Estimates, from a fitted model

ML-estimated polycrystalline bulk modulus [gigapascals]:
CsSb7 [Pbcm], 18.2
NaSc0.995Cr0.005SiO4 [Pnma, No. 62], 113
GdInAs2, 69
HfCu [Pm-3m, No. 221], 121
Bi3SeI, 34.2
Ba2MgV2Ge2O12, 79
GdOAsS2, 62
Ir5P4, 247